* La$_{2}$CRh [Amm2]: ML-r2SCAN ε′(633 nm) 3
* Zr$_{5}$Co$_{2}$Al$_{4}$ [Fm$\bar{3}$m]: ML-r2SCAN ε′(633 nm) 2
* Ta$_{2}$Zn$_{2}$FeCoNi$_{2}$ [F$\bar{4}$3m]: ML-r2SCAN ε′(633 nm) 7
* La2AuAl6Ga [C2/m]: ML-r2SCAN ε′(633 nm) -3